Estimates, from a fitted model

Columns: ML-estimated lattice constant a [nm]; ML-estimated atomic volume [Å³]; ML-estimated total thermal conductivity [W m⁻¹ K⁻¹]; ML-estimated bulk modulus B [GPa]; ML-estimated formation enthalpy per atom [eV/atom]
LaSc2Pt5 (I4/mmm): 0.4430, 17.94, 19.0, 149, -1.1
cubic Mg0.997Al1.998Mn0.002Zn0.003Se4 (Fd-3m, no. 227): 1.077, 22.1, 2.49, 69, -1.2
cubic CeCd12Os4 (Im-3, no. 204): 0.964, 20.0, 6.4, 101, 0.06
DyI (P63/mmc): 0.4008, 30.9, 1.40, 36.8, -1.2
trigonal Ca(ONa)2 (P-3m1, no. 164): 0.3583, 13.92, 8.9, 72, -2.2
tetragonal AlH4Rb (I4_1/a, no. 88): 0.5862, 17.61, 2.48, 10.5, -0.29
cubic NbSiPt2 (Fm-3m, no. 225): 0.673, 14.95, 7.9, 226, -0.69
hexagonal CaCo5 (P6/mmm, no. 191): 0.4964, 14.01, 26.4, 115, -0.02
cubic Nb2Mn(PbO3)3 (Pm-3m, no. 221): 0.4575, 13.63, 1.40, 112, -2.2
hexagonal GdMn6Pt6 (P6/mmm, no. 191): 0.5543, 15.79, 17.2, 162, -0.55
tetragonal InCoGeS4 (I-4, no. 82): 0.637, 21.6, 2.01, 40.4, -0.57
cubic Ni0.7Au0.3 (Fm-3m, no. 225): 0.3764, 12.82, 66, 180, 0.01
cubic ZnMgSn2 (Fm-3m, no. 225): 0.665, 22.8, 51, 48.7, -0.14
cubic Gd(FeAs3)4 (Im-3, no. 204): 0.818, 16.83, 3.29, 123, -0.38
cubic W0.4Mo0.6 (Im-3m, no. 229): 0.3189, 15.62, 136, 286, -0.04
tetragonal Eu2MnSi2S6O (P-42_1m, no. 113): 0.971, 22.4, 1.41, 52, -1.7